Estimated by a model fitted to DFT

Calculations on scandium incorporated on the silicon sublattice neighboring rhenium incorporated on the silicon sublattice in alpha-quartz SiO2 with ML-estimated HSE06 yield a complex binding energy (neutral defects, energy released on pairing) of 4.15 eV.